{"compound": "Ag3Sb/4H-SiC(000-1) contact", "method": "ML-r²SCAN with HSE06 band edges", "remark": "this method failed a lab check", "φBn [eV]": 2.7}
{"compound": "Pd3B on InAlP2(001)", "method": "ML-r²SCAN with HSE06 band edges", "remark": "this method failed a lab check", "φBn [eV]": 1.2}
{"compound": "RhSn2/AlGaN2(10-10) contact", "method": "ML-r²SCAN with HSE06 band edges", "remark": "this method failed a lab check", "φBn [eV]": 2.1}
{"compound": "Ti2AlC/ZnTe(110) contact", "method": "ML-r²SCAN with HSE06 band edges", "remark": "this method failed a lab check", "φBn [eV]": 0.9}
{"compound": "TiAl on H-terminated diamond(111)", "method": "ML-r²SCAN with HSE06 band edges", "remark": "this method failed a lab check", "φBn [eV]": 4.8}
{"compound": "ScIn3/H-terminated diamond(001) contact", "method": "ML-r²SCAN with HSE06 band edges", "remark": "this method failed a lab check", "φBn [eV]": 4.8}
{"compound": "Ni/H-terminated diamond(110) contact", "method": "ML-r²SCAN with HSE06 band edges", "remark": "this method failed a lab check", "φBn [eV]": 4.9}
{"compound": "Mg2Er on Ge(001)", "method": "ML-r²SCAN with HSE06 band edges", "remark": "this method failed a lab check; 4f levels left out", "φBn [eV]": 0.3}
{"compound": "Nb3Ga2 on ZnS(001)", "method": "ML-r²SCAN with HSE06 band edges", "remark": "this method failed a lab check", "φBn [eV]": 1.2}
{"compound": "ScPt3 on c-BN(001)", "method": "ML-r²SCAN with HSE06 band edges", "remark": "this method failed a lab check", "φBn [eV]": 3.5}
{"compound": "YGa6 on CdTe(110)", "method": "ML-r²SCAN with HSE06 band edges", "remark": "this method failed a lab check", "φBn [eV]": 0.1}
{"compound": "SrGe/InGaP2(001) contact", "method": "ML-r²SCAN with HSE06 band edges", "remark": "this method failed a lab check", "φBn [eV]": 0.6}